Rough figures, taken from calculations and perturbed at random

| Crystal | Space group | System | Method | Remark | Result |
|---|---|---|---|---|---|
| CuAu-I ordered InGaAs2 | P-4m2 | S on As's site next to interstitial H, an ordered alloy | approximate HSE06 | - | pair binding energy for S_As^+1 + H_i^+1 + 2 e⁻ → (S_As–H_i)^0 (positive if bound) 0.13 eV |
| alpha-Al2O3 | R-3c | Cl on O's site next to interstitial O | approximate HSE06 | Cl_O–O_i(+5) can rearrange into a lower defect; Cl_O–O_i(+5) has rearranged away from the named sites; Cl_O–O_i(+5) may not be converged; the host may rearrange around O_i(+2) | pair binding energy for Cl_O^+1 + O_i^+2 + 2 h⁺ → (Cl_O–O_i)^+5 (positive if bound) -0.06 eV |
| beta-gallium(III) oxide | - | Fe on the Ga site adjacent to N on the O site | approximate HSE06 | the host may rearrange around Fe_Ga–N_O(+5); Fe_Ga–N_O(+5) may not be converged | pair binding energy for Fe_Ga^+1 + N_O^+4 → (Fe_Ga–N_O)^+5 (positive if bound) -0.74 eV |
| A-lanthana | - | Ge on the La site adjacent to N on the O site | approximate HSE06 | - | pair binding energy for Ge_La^+1 + N_O^-1 → (Ge_La–N_O)^0 (positive if bound) 1.12 eV |
| HfO2 | Pca21 | Al on Hf's site next to F on O's site | approximate HSE06 | - | pair binding energy for Fermi level at the conduction band minimum (positive if bound) 0.68 eV |
| wurtzite GaN | P63mc | Cd on Ga's site next to interstitial Li | approximate HSE06 | - | pair binding energy for Cd_Ga^-1 + Li_i^+1 → (Cd_Ga–Li_i)^0 (positive if bound) 0.55 eV |
| alpha-quartz SiO2 | P3221 | C on O's site next to N on O's site | approximate HSE06 | C_O–N_O(+3) may not be converged; the host may rearrange around C_O–N_O(+3) | pair binding energy for C_O^+2 + N_O^+1 → (C_O–N_O)^+3 (positive if bound) 3.28 eV |
| 4H-SiC | P63mc | P on Si's site next to interstitial C | approximate HSE06 | - | pair binding energy for neutral pair from neutral constituents (positive if bound) 1.31 eV |
| m-zirconium dioxide | - | C on the O site adjacent to Ga on the Zr site | approximate HSE06 | the host may rearrange around C_O–Ga_Zr(+5); C_O–Ga_Zr(+5) may not be converged; C_O(+6) may not be converged | pair binding energy for C_O^+6 + Ga_Zr^-1 → (C_O–Ga_Zr)^+5 (positive if bound) 2.26 eV |
| gallium arsenide | - | Be on the Ga site adjacent to In on the Ga site | approximate HSE06 | - | pair binding energy for neutral pair from neutral constituents (positive if bound) -0.14 eV |
| wurtzite AlN | P63mc | O on N's site next to Sc on Al's site | approximate HSE06 | - | pair binding energy for O_N^0 + Sc_Al^0 → (O_N–Sc_Al)^0 (positive if bound) 0.68 eV |
| bixbyite yttria | - | Ca on the Y site adjacent to Si on the Y site | approximate HSE06 | - | pair binding energy for Ca_Y^-1 + Si_Y^+2 → (Ca_Y–Si_Y)^+1 (positive if bound) 0.87 eV |
| cassiterite (tin dioxide) | - | F on the O site adjacent to a H interstitial defect | approximate HSE06 | - | pair binding energy for Fermi level at the conduction band minimum (positive if bound) -0.07 eV |
| HZO | Pc, No. 7 | Ga on the Hf site adjacent to Sc on the Hf site, ordered arrangement of the alloy atoms | approximate HSE06 | - | pair binding energy for Ga_Hf^-1 + Sc_Hf^-1 → (Ga_Hf–Sc_Hf)^-2 (positive if bound) -0.39 eV |
| cadmium telluride | - | Na on the Cd site adjacent to a Te vacancy defect | approximate HSE06 | - | pair binding energy for Na_Cd^-1 + Vac_Te^+2 → (Na_Cd–Vac_Te)^+1 (positive if bound) 1.22 eV |
| α-quartz germania | - | Hf on the Ge site adjacent to Y on the Ge site | approximate HSE06 | Hf_Ge–Y_Ge(0) is lower with its parts further apart; Y_Ge can rearrange into a lower defect | pair binding energy for neutral pair from neutral constituents (positive if bound) 0.48 eV |